At room temperature the ML-estimated band gap E_g of Zn0.05Ga0.86Sb0.95Te0.14 is approximately 0.20 eV.

Figure 3. Structure of Ge1 O6 S2, whose ML-estimated energy gap is 5.79 eV.